According to ML-r2SCAN meta-GGA, amorphous Si61Co31Zr8 (remark: a learned potential made the glass; the modulus is about 15% above a fully relaxed glass's) has a Young's modulus of 161 GPa.
According to ML-r2SCAN+rVV10, melt-quenched amorphous Y0.46Hf0.41Al0.09Ti0.04O1.725 (remark: a learned potential made the glass) has a Young's modulus of 129 GPa.
According to ML-r2SCAN+rVV10, melt-quenched amorphous Te0.61Ti0.39O2 (remark: a learned potential made the glass) has a Young's modulus of 59 GPa.
At the ML-r2SCAN+rVV10 level, melt-quenched amorphous Sb57Se9Te34 (remark: a learned potential made the glass) shows a Young's modulus of 24 GPa.
According to ML-r2SCAN+rVV10, melt-quenched amorphous SiAlOxNy (Si:Al = 79:21, O:N = 17:83) (remark: a learned potential made the glass) has a Young's modulus of 229 GPa.
At the ML-r2SCAN+rVV10 level, amorphous W65Si13Hf12La10 oxynitride with 50% N (remark: a learned potential made the glass) shows a Young's modulus of 112 GPa.
At the ML-r2SCAN+rVV10 level, amorphous In53Te25Se22 (remark: a learned potential made the glass) shows a Young's modulus of 34 GPa.
According to ML-r2SCAN+rVV10, melt-quenched amorphous Te0.7Ge0.3O2 (remark: a learned potential made the glass) has a Young's modulus of 49 GPa.
According to ML-r2SCAN+rVV10, amorphous Au88Zn12 oxide (remark: a learned potential made the glass) has a Young's modulus of 59 GPa.
According to ML-r2SCAN+rVV10, amorphous Sb oxide (remark: a learned potential made the glass) has a Young's modulus of 74 GPa.
At the ML-r2SCAN+rVV10 level, melt-quenched amorphous Ba0.7Ti0.3O1.3 (remark: a learned potential made the glass) shows a Young's modulus of 46 GPa.
According to ML-r2SCAN+rVV10, melt-quenched amorphous Zr0.54Nb0.46O2.23 (remark: a learned potential made the glass) has a Young's modulus of 107 GPa.
At the ML-r2SCAN meta-GGA level, a-La31Si18Zr51 (remark: a learned potential made the glass; the modulus is about 15% above a fully relaxed glass's) shows a Young's modulus of 56 GPa.
At the ML-r2SCAN+rVV10 level, melt-quenched amorphous B37H19N4Zn40 (2.226 g/cc) (remark: a learned potential made the glass) shows a Young's modulus of 137 GPa.
According to ML-r2SCAN+rVV10, amorphous Ga66Zn34 oxide (remark: a learned potential made the glass) has a Young's modulus of 102 GPa.
At the ML-r2SCAN+rVV10 level, melt-quenched amorphous Si0.57Al0.37Ta0.06O1.845 (remark: a learned potential made the glass) shows a Young's modulus of 80 GPa.
At the ML-r2SCAN+rVV10 level, melt-quenched amorphous N58W42 (2.725 g/cc) (remark: a learned potential made the glass) shows a Young's modulus of 285 GPa.
At the ML-r2SCAN+rVV10 level, amorphous Sb51Hf34Zn8Ga7 oxide (remark: a learned potential made the glass) shows a Young's modulus of 107 GPa.
According to ML-r2SCAN+rVV10, melt-quenched amorphous PbAlOxNy (Pb:Al = 58:42, O:N = 60:40) (remark: a learned potential made the glass) has a Young's modulus of 61 GPa.
At the ML-r2SCAN+rVV10 level, amorphous Sr41Ba39Bi20 oxide (remark: a learned potential made the glass) shows a Young's modulus of 40 GPa.
According to ML-r2SCAN+rVV10, melt-quenched amorphous SiAlOxNy (Si:Al = 72:28, O:N = 44:56) (remark: a learned potential made the glass) has a Young's modulus of 184 GPa.
According to ML-r2SCAN+rVV10, melt-quenched amorphous Al0.78Si0.12La0.1O1.56 (remark: a learned potential made the glass) has a Young's modulus of 127 GPa.
According to ML-r2SCAN+rVV10, a-Co0.6Nb0.3As0.1 (remark: a learned potential made the glass) has a Young's modulus of 157 GPa.
At the ML-r2SCAN+rVV10 level, melt-quenched amorphous C78Ga22 (2.062 g/cc) (remark: a learned potential made the glass) shows a Young's modulus of 169 GPa.